Compound & Space group & System & Functional & Result \\
\hline
TiPt6Ga & P4/mmm & (101) surface & ML-DFT (r2SCAN) & workfunction 4.9 eV \\
TlI(001) [Cmcm]/Si3N4(10-10) [P31c] interface & - & - & ML-r²SCAN+rVV10 with HSE06 band edges & valence band step from Si3N4 to TlI 0.7 eV \\